- β-AlGaO₃/β-Ga₂O₃ heterojunction, strained to β-Al₀.₅In₀.₂₅Ga₁.₂₅O₃ (010): an ML model of a dielectric-dependent hybrid + spin-orbit coupling (remark: this method failed a lab check) valence band offset Ev(β-AlGaO₃) − Ev(β-Ga₂O₃) -0.01 eV
- Pd (001)/BN (0001) (layered boron nitride structure) interface: ML-r²SCAN+rVV10 with HSE06 band edges Schottky barrier Φn 3.24 eV
- (310) Ni₅Si₃ surface (I4/mcm, No. 140): ML-r²SCAN surface energy per unit area 1.70 J/m²
- Hf-Ti-O glass (cation ratio Hf:Ti = 69:31): ML-r²SCAN+rVV10 (remark: a learned potential made the glass) dens. 7.92 g/cm^3
- amorphous Mg50Sb26Zn12Ga12 oxide: ML-r²SCAN+rVV10 (remark: a learned potential made the glass) dens. 4.77 g/cm^3
- technetium in copper at 600 K: ML-r²SCAN free energy of grain boundary segregation -0.30 eV
- amorphous SiO₂/HfO₂ stack with an oxide layer whose cations are 50% tin and 50% holmium: ML-r²SCAN (remark: a learned potential made the glass; this method failed a lab check; the HfO2 is largely crystalline) threshold voltage shift -0.177 V
- monolayer MoSi2N4 on Ir(100): ML-r²SCAN+rVV10 with HSE06 band edges (remark: this method failed a lab check) Schottky barrier Φn 1.28 eV
- (011) KNO₃ surface (Pnma, No. 62), from the bulk band edges: ML-HSE VBM depth below vacuum 7.13 eV
- amorphous Ge75Al25 oxide: ML-r²SCAN (remark: a learned potential made the glass) estimated energy gap including band tails 3.63 eV
- amorphous SiO₂/HfO₂ stack with an oxide layer whose cations are 75% lutetium and 25% calcium: ML-r²SCAN (remark: a learned potential made the glass; this method failed a lab check; the HfO2 is largely crystalline) threshold voltage shift -0.420 V
- NbSi2 (Cmcm), Si migration by the interstitial mechanism, path: the easiest: ML-r²SCAN on a learned potential's paths migration barrier 0.69 eV
- Zn2(SeO3)(SeO4) (P1): ML-r²SCAN (remark: without LO-TO splitting) highest Γ-point phonon frequency 912 1/cm
- Zr₂BiBRu₂ (Fm3̄m, No. 225): ML-r²SCAN shear modulus 75 GPa
- TlBi25O39 (P1), (1-11) surface, from the bulk band edges: ML-HSE VBM depth below vacuum 5.83 eV
- β-Al₀.₅In₀.₂₅Ga₁.₂₅O₃/β-Al₁.₅In₀.₂₅Ga₀.₂₅O₃ heterojunction, strained to β-Al₁.₅Ga₀.₅O₃ (010): an ML model of a dielectric-dependent hybrid + spin-orbit coupling (remark: this method failed a lab check) valence band offset Ev(β-Al₀.₅In₀.₂₅Ga₁.₂₅O₃) − Ev(β-Al₁.₅In₀.₂₅Ga₀.₂₅O₃) 0.36 eV
- In₀.₀₆₂₅Al₀.₃₁₂₅Ga₀.₆₂₅P/GaAs heterojunction, strained to GaAs (001): ML-HSE06 + spin-orbit coupling (remark: this method failed a lab check) conduction band offset Ec(GaAs) − Ec(In₀.₀₆₂₅Al₀.₃₁₂₅Ga₀.₆₂₅P) 0.00 eV
- Rh2NbSe3 (P21/m): ML-r²SCAN ΔEf -0.61 eV/atom
- C₁₁H₉N₅Al (P1̄, No. 2): ML-HSE estimated bandgap 2.59 eV
- Cs₃CaEr₂P₃S₁₆ (Cm, No. 8): ML-r²SCAN+rVV10 bulk elastic modulus 21.6 GPa
- GaSb/GaAs₀.₆₈₇₅P₀.₃₁₂₅ heterojunction, strained to In₀.₅Al₀.₂₅Ga₀.₂₅As₀.₃₁₂₅P₀.₆₈₇₅ (001): ML-HSE06 + spin-orbit coupling (remark: this method failed a lab check) conduction band offset Ec(GaAs₀.₆₈₇₅P₀.₃₁₂₅) − Ec(GaSb) -0.18 eV
- ZrAs2O7 (C2/c): ML-r²SCAN εs 10.6
- Si₃Ge (112) (P4̄m2) [diamond structure (110)] on top of Cu₂ZnSnSe₄ (100) (I4̄): ML-r²SCAN+rVV10 (remark: this method failed a lab check) interface separation energy 1.52 J/m²
- K₂Zn₂TeO₆ (C2/m, No. 12): ML-DD-RSH-CAM with spin-orbit coupling estimated bandgap 6.19 eV